Calculated results with some random noise added

formula; system; method; remark; 0/-2 level, VBM-referenced [eV]
monoclinic HfO2; Ba on Hf's site; approximate HSE06; the host may rearrange around Ba_Hf(0); 1.52